PdFe₂S₄ [P-4m2], neutral iron-site vacancy (VFe), Fe-rich; ML-r²SCAN+rVV10; E_form: 2.34 eV
GdNaSiS₄ [Pmn2₁], neutral sulfur-site vacancy (VS), S-rich; ML-r²SCAN+rVV10; E_form: 2.85 eV
Ga₃Au₅Sr [Cmcm], neutral gallium-site vacancy (VGa), Ga-rich; ML-r2SCAN; E_form: 0.88 eV
Sr₃As₂O₈ [R-3m], neutral oxygen-site vacancy (VO), O-rich; ML-r2SCAN; E_form: 2.85 eV
Ag₃Ni₈MnN₃ [Pmmm], neutral nitrogen-site vacancy (VN), N-rich; ML-r2SCAN; E_form: 0.65 eV
Ti₄Fe₃CaO₁₂ [Im-3], neutral titanium-site vacancy (VTi), Ti-rich; ML-r²SCAN+U; E_form: 8.05 eV
WFe₅Sr₉O₂₁ [Cm], neutral strontium-site vacancy (VSr), Sr-rich; ML-r²SCAN+U; E_form: 7.14 eV
ScY₇O₁₂ [C2/c], neutral yttrium-site vacancy (VY), Y-rich; ML-r2SCAN; E_form: 14.02 eV
SnCaAg₂TeS₃ [Cm], neutral silver-site vacancy (VAg), Ag-rich; ML-r²SCAN+rVV10; E_form: 0.52 eV
RhGaNa₂O₄ [C2/m], neutral oxygen-site vacancy (VO), O-rich; ML-r2SCAN; E_form: 3.96 eV
LaNH₂I₂ [Cmcm], neutral lanthanum-site vacancy (VLa), La-rich; ML-r2SCAN; E_form: 9.33 eV
Hf₃Ni₂Li₂N₆ [R-3m], neutral nitrogen-site vacancy (VN), N-rich; ML-r2SCAN; E_form: 1.71 eV
Au₄Cu₉Sr [P-31m], neutral strontium-site vacancy (VSr), Sr-rich; ML-r2SCAN; E_form: 3.38 eV
Co₂Y₂SrSi₃O₁₂ [I4₁/acd], neutral oxygen-site vacancy (VO), O-rich; ML-r²SCAN+U; E_form: 6.20 eV
PdPt₂Zr [P4/nmm], neutral platinum-site vacancy (VPt), Pt-rich; ML-r2SCAN; E_form: 1.96 eV
Be₉C₃Sb₂ [Pnnm], neutral antimony-site vacancy (VSb), Sb-rich; ML-r2SCAN; E_form: 2.62 eV
BaAgTeF [P4/nmm], neutral Te vacancy, Te-rich; ML-r2SCAN; E_form: 2.29 eV
VMgSiO₅ [Cc], neutral oxygen-site vacancy (v_O), O-rich; ML-r²SCAN+U; E_form: 3.60 eV
GaNb₃N [Cmcm], neutral nitrogen-site vacancy (VN), N-rich; ML-r2SCAN; E_form: 3.04 eV
Ag₄Ti₄La₃ [Immm], neutral lanthanum-site vacancy (VLa), La-rich; ML-r2SCAN; E_form: 2.49 eV
Rh4B3 [C2/c], neutral Rh vacancy, Rh-rich; ML-r2SCAN; E_form: 1.89 eV
MgGeN₂ [P-4m2], neutral magnesium-site vacancy (VMg), Mg-rich; ML-r2SCAN; E_form: 6.84 eV
BiLuB₂O₆ [R-3], neutral oxygen-site vacancy (VO), O-rich; ML-r2SCAN; E_form: 5.93 eV
PdS₅ [Cmcm], neutral sulfur-site vacancy (VS), S-rich; ML-r²SCAN+rVV10; E_form: 0.58 eV
MnMoTeO6 [P-31c], neutral Te vacancy, Te-rich; ML-r2SCAN; E_form: 3.41 eV
CdO [I41/acd], neutral Cd vacancy, Cd-rich; ML-r2SCAN; E_form: 4.87 eV
Zr₂MoN [Cmmm], neutral nitrogen-site vacancy (VN), N-rich; ML-r2SCAN; E_form: 4.02 eV
Ti₂₄N₃₁ [C2/m], neutral nitrogen-site vacancy (VN), N-rich; ML-r2SCAN; E_form: 0.08 eV
Al₂Ba₆TeO₁₂ [P-6], neutral oxygen-site vacancy (VO), O-rich; ML-r2SCAN; E_form: 2.92 eV
Zn₃S₂O₉ [P2₁/m], neutral zinc-site vacancy (VZn), Zn-rich; ML-r2SCAN; E_form: 6.62 eV
W₂MnCdO₈ [P-1], neutral oxygen-site vacancy (VO), O-rich; ML-r²SCAN+U; E_form: 4.89 eV
Hf₃Fe₄B₂ [P4/mmm], neutral boron-site vacancy (VB), B-rich; ML-r2SCAN; E_form: 1.99 eV